Estimated by a model fitted to DFT

Q: What does ML-predicted DFT-HSE06 give for Ag on Si's site next to P on Si's site in diamond cubic Si [Fd-3m] (remark: shallow levels aren't counted)?
A: The (-/0) acceptor level above the valence band is 0.85 eV.

Q: What does ML-DFT-HSE06 give for Sc on Hf's site next to Zn on Hf's site in HfZrO4 [Pc] (an ordered alloy)?
A: The association energy for (Sc_Hf–Zn_Hf)³⁻ formed from Sc_Hf⁻ + Zn_Hf²⁻ (energy cost of separating the pair) is -0.22 eV.

Q: What does ML-estimated DFT-HSE06 give for the Mg_Ga-H_i complex in hexagonal GaN?
A: The association energy for p-type limit, EF = Ev (energy cost of separating the pair) is 0.98 eV.

Task: estimate the ML-predicted DFT-HSE06 result for the H_i-K_i complex in zircon-type ZrSiO4.
Answer: association energy for (H_i–K_i)⁰ formed from H_i⁻ + K_i⁺ (energy cost of separating the pair) 0.85 eV

Task: estimate the ML-estimated DFT-HSE06 result for C on O's site next to F on O's site in wurtzite ZnO [P63mc].
Answer: association energy for (C_O–F_O)³⁺ formed from C_O²⁺ + F_O⁺ (energy cost of separating the pair) -0.68 eV

Q: What does ML-DFT-HSE06 give for the V_Zn-F_i complex in zinc-blende ZnS [F-43m]?
A: The association energy for neutral defects (energy cost of separating the pair) is 1.32 eV.

Task: estimate the estimated DFT-HSE06 result for Na on Ga's site next to Si on Ga's site in zinc-blende GaAs [F-43m].
Answer: association energy for (Na_Ga–Si_Ga)⁻ formed from Na_Ga²⁻ + Si_Ga⁺ (energy cost of separating the pair) 0.69 eV

Task: estimate the ML-DFT-HSE06 result for the Ni_Hf-Ti_Hf complex in monoclinic HfO2 [P2_1/c] (remark: shallow levels aren't counted).
Answer: (0/+) donor level above the valence band 0.58 eV

Q: What does ML-DFT-HSE06 give for the Te_O-Cu_i complex in cubic Y2O3?
A: The association energy for EF = Ev + Eg/2 (energy cost of separating the pair) is 0.6 eV.

Q: What does ML-predicted DFT-HSE06 give for the Al_W-F_S complex in tungstenite (WS2) [P6_3/mmc]?
A: The association energy for neutral defects (energy cost of separating the pair) is 2.13 eV.

Task: estimate the estimated DFT-HSE06 result for Al on Ga's site next to Zn on Ga's site in CuAu-I ordered InGaAs2 [P-4m2] (an ordered alloy).
Answer: association energy for (Al_Ga–Zn_Ga)⁻ formed from Al_Ga⁰ + Zn_Ga⁻ (energy cost of separating the pair) -0.02 eV

Task: estimate the ML-predicted DFT-HSE06 result for the P_B-Si_B complex in c-BN (remark: shallow levels aren't counted).
Answer: (-/+) transition level above the valence band 5.05 eV